# Estimates from a network trained on simulations for known or invented materials

formula  symmetry  system  method  remark  result
amorphous Zn49Al30In15B6 oxide  -  -  ML-r2SCAN meta-GGA  a learned potential made the glass  static dielectric constant ε0 11
CaSIn  C2/m  -  ML-r2SCAN+rVV10  -  E_f -1.4 eV atom⁻¹
Ag2In3KS6  R-3m  antisite In on the S sublattice (In(S))  ML-HSE06 hybrid DFT  further charges may be stable  (0/-1) charge transition level above the VBM 1.3 eV
melt-quenched amorphous aluminum scandium silicon oxide (Al0.41Sc0.36Si0.23O1.615)  -  -  an ML model of a learned potential  -  mass density ρm 3.1 g/cc
arsenic  P6/mmm  Ga in dilute solid solution  ML-r2SCAN meta-GGA  -  solution energy E_sol (elemental solute reference) 0.1 eV
amorphous Ti54Ge37Si9 oxide  -  -  ML-r2SCAN with HSE06's shift  a learned potential made the glass; this method failed a lab check  predicted E_Tauc 4.4 eV
BaIn2Te4  Cccm  (010) surface  ML-r2SCAN+rVV10  -  surface energy σ 0.4 J/m^2
Sr0.5Ca0.5SnO3/NaSbO3 on KTa0.5Sb0.5O3(001)  -  -  an ML model of a dielectric-dependent hybrid+SOC  this method failed a lab check  CBM of NaSbO3 relative to Sr0.5Ca0.5SnO3 -1.8 eV
Ge/Si0.65625Ge0.21875Sn0.125, strained to Si0.25Ge0.75 (001)  -  -  ML-HSE06+SOC  this method failed a lab check  VBM of Ge relative to Si0.65625Ge0.21875Sn0.125 0.4 eV
iron pernitride  Cmce  interchange of one Fe atom and one N atom, charge: 0  ML-r2SCAN meta-GGA  -  swap energy ΔE_swap for two nearby atoms 4.7 eV
Na6Ca3Sn6Pt3Rh  I-4  (101) surface  an ML model of the study of adsorption in HSE06 (starting from r2SCAN+rVV10's structures)  -  ΔE_ads(COOH) at the HSE06 level -1.8 eV
V2Sc2MgO8  C2  -  ML-r2SCAN meta-GGA  -  ion-clamped dielectric constant (r²SCAN) 4.8